{"formula": "YRuPtGa", "sg": "I-4m2", "xc": "ML-r2SCAN meta-GGA", "sunlight absorbed by an opaque piece [%]": 43.5}
{"formula": "Mn2NbSi", "sg": "Cmcm, #63", "xc": "ML-r2SCAN meta-GGA", "sunlight absorbed by an opaque piece [%]": 42.8}
{"formula": "Al2Ge3Ni4", "sg": "C2/m, #12", "xc": "ML-r2SCAN meta-GGA", "sunlight absorbed by an opaque piece [%]": 41.3}
{"formula": "Ag5In2LaSn7", "sg": "R3m, #160", "xc": "ML-r2SCAN meta-GGA", "sunlight absorbed by an opaque piece [%]": 25.8}
{"formula": "Ca2Rh9Sc", "sg": "P4/mmm, #123", "xc": "ML-r2SCAN meta-GGA", "sunlight absorbed by an opaque piece [%]": 27.8}
{"formula": "Si2SnY2", "sg": "Cmmm, #65", "xc": "ML-r2SCAN meta-GGA", "sunlight absorbed by an opaque piece [%]": 40.5}
{"formula": "CoIrTaZn", "sg": "F-43m, #216", "xc": "ML-r2SCAN meta-GGA", "sunlight absorbed by an opaque piece [%]": 50.4}
{"formula": "Au5Pd4Sn", "sg": "P4/mmm", "xc": "ML-r2SCAN meta-GGA", "sunlight absorbed by an opaque piece [%]": 32.4}
{"formula": "ordered Mg0.5Zn0.5Al3", "sg": "Amm2, #38", "xc": "ML-r2SCAN meta-GGA", "sunlight absorbed by an opaque piece [%]": 11.0}
{"formula": "AuBa2Pt", "sg": "Amm2, #38", "xc": "ML-r2SCAN meta-GGA", "sunlight absorbed by an opaque piece [%]": 56.3}
{"formula": "Ag2CSn", "sg": "P63/mmc, #194", "xc": "ML-r2SCAN meta-GGA", "sunlight absorbed by an opaque piece [%]": 37.6}
{"formula": "Au5BiSb", "sg": "P4/mmm, #123", "xc": "ML-r2SCAN meta-GGA", "sunlight absorbed by an opaque piece [%]": 29.4}
{"formula": "La2Pd2Nb", "sg": "Immm", "xc": "ML-r2SCAN meta-GGA", "sunlight absorbed by an opaque piece [%]": 40.3}
{"formula": "Cu8Pd3Pt3Zn2", "sg": "C2/m, #12", "xc": "ML-r2SCAN meta-GGA", "sunlight absorbed by an opaque piece [%]": 32.6}
{"formula": "CaCu3Ga2", "sg": "P6/mmm, #191", "xc": "ML-r2SCAN meta-GGA", "sunlight absorbed by an opaque piece [%]": 31.9}
{"formula": "IrRh2Si", "sg": "P4mm, #99", "xc": "ML-r2SCAN meta-GGA", "sunlight absorbed by an opaque piece [%]": 34.2}
{"formula": "InIrCu9", "sg": "P63/mmc", "xc": "ML-r2SCAN meta-GGA", "sunlight absorbed by an opaque piece [%]": 30.4}
{"formula": "GaIrSnZn", "sg": "F-43m, #216", "xc": "ML-r2SCAN meta-GGA", "sunlight absorbed by an opaque piece [%]": 41.6}
{"formula": "Al2AuPt", "sg": "P21/m, #11", "xc": "ML-r2SCAN meta-GGA", "sunlight absorbed by an opaque piece [%]": 36.9}
{"formula": "Ba2YAu4Sn3", "sg": "P-4m2", "xc": "ML-r2SCAN meta-GGA", "sunlight absorbed by an opaque piece [%]": 45.4}
{"formula": "Ba3Bi3O2Sr3", "sg": "I4/mmm, #139", "xc": "ML-r2SCAN+rVV10", "sunlight absorbed by an opaque piece [%]": 74.6}
{"formula": "Al4CoSc5", "sg": "P4/mmm, #123", "xc": "ML-r2SCAN meta-GGA", "sunlight absorbed by an opaque piece [%]": 45.4}
{"formula": "As2CaP", "sg": "I4/mmm, #139", "xc": "ML-r2SCAN+rVV10", "sunlight absorbed by an opaque piece [%]": 49.5}
{"formula": "YMgCo4", "sg": "P21/c", "xc": "ML-r2SCAN meta-GGA", "sunlight absorbed by an opaque piece [%]": 36.2}